crystal, symmetry, theory, compression modulus [GPa]
AuRhZrSc, No. 187, ML-DFT-r2SCAN, 134
AlRh₂La₂, No. 15, ML-DFT-r2SCAN, 85
Li2TcAs2H3O11, C2/m, ML-DFT-r2SCAN, 47.0
CrSeBr, No. 59, ML-r2SCAN+rVV10, 32.2
Cu₅Zn₂₄Mg₅La₂Ba₂, No. 47, ML-DFT-PBEsol, 72
Al₃Ni₅Si₂, No. 63, ML-DFT-r2SCAN, 177
BiAu₂Tb₅, No. 140, ML-DFT-r2SCAN, 66
HfSr₆O₈, No. 225, ML-DFT-r2SCAN, 92